Estimates, from a fitted model

Columns: ML-estimated linear thermal expansion coefficient [ppm/°C]; ML-estimated hardness H [GPa]; ML-estimated melting temperature [K]; ML-estimated total thermal conductivity [W/(cm K)]
FeSn2O3F is 10.7 3.2 1077 0.0175
AgFe(SiO3)2 is 7.2 9 1371 0.0332
Cd3TeO6 is 9.9 5.2 1640 0.0363
Al0.73Sc0.27N is 4.6 15 2295 0.109
Ge5Cl12 is 30.0 0.57 329 0.0104
Y10In6Pb is 13.5 2.9 1593 0.0127
TbRh3C is 8.4 4.2 1801 0.082
Mg3Na8Ge2O11 is 15.9 4.5 1414 0.0260
TaNa3Te4 is 32.8 0.8 876 0.0078
Fe3LuB4O12 is 6.7 10 1520 0.068
NaAlGe2O6 is 7.8 11 1577 0.054
Mg0.1Ni0.9Bi2O4 is 11.6 3.5 1288 0.0170
Tl0.95Sn0.05 is 29.6 0.32 511 0.204
Ca2AsO4OH is 10.2 4.5 1485 0.0292
Cs4ZnN2O8 is 30.8 1.4 793 0.0067
LaN2 [I4/mmm] is 13.0 8 1712 0.112
Na0.99Fe0.67Ni0.33O2 is 11.6 5.1 1438 0.0490
YNdO3 is 9.3 7.4 2451 0.0253
V5Si0.9Pd0.1B2 is 8.7 19 2399 0.266
IrRu [Pm-3m, #221] is 6.4 3.0 2533 1.05
Ga5As3O3 is 7.9 6.4 1348 0.0445
NbTiLiO5 is 11.4 6.2 1603 0.0270
GaNaSe2 is 20.7 1.3 1042 0.0162
Yb0.931Tl0.2061Cu1.8549Al0.008 is 17.9 3.8 982 0.278